Estimates for ideal, clean interfaces

- rhombohedral RbYS₂(101̄4) deposited on tetragonal BaTe₃(101): surrogate r²SCAN+rVV10 W_sep 0.52 J/m^2
- Fm-3m Au(100) on F-43m GaP(110): surrogate r²SCAN+rVV10 (remark: this method failed a lab check: work of separation) W_sep 1.52 J/m^2
- 1T-PtTe₂(0001) deposited on trigonal InSiTe₃(0001): surrogate r²SCAN+rVV10 (remark: this method failed a lab check: work of separation) W_sep 0.41 J/m^2
- NaCl-type ThGe(100) deposited on bcc Na(110): surrogate r²SCAN+rVV10 W_sep 0.83 J/m^2